Calculated results with some random noise added

[approximate HSE06] corundum (Al2O3), substitutional Hf on the Al site in the first coordination shell of F on the O sublattice: +1/0 ionization level above the VBM = 6.81 eV
[approximate HSE06] wurtzite GaN, vacant Ga site in the first coordination shell of the Mg-on-Ga substitution (remark: Mg_Ga–v_Ga(-4) may not be converged; Mg_Ga–v_Ga can rearrange into a lower defect): binding energy evaluated at the conduction band's bottom = -1.1 eV